| Compound | Space group | Functional | Bulk modulus [GPa] |
|---|---|---|---|
| rhombohedral PbPuF6 | R-3m | ML-r2SCAN+U | 63 |